Values estimated by a neural network for real and hypothetical materials (not calculations):

Dy migration by the vacancy mechanism in Dy2S3 (space group Ia-3) (charge: 3, path: the easiest) was studied in ML-r2SCAN on a learned potential's paths, where its migration energy ΔEm equals 1.59 eV.

Within ML-r²SCAN, PrCuOSe (space group No. 67) (remark: without LO-TO splitting) is found to have a highest-frequency Γ mode without LO–TO splitting of 489 1/cm.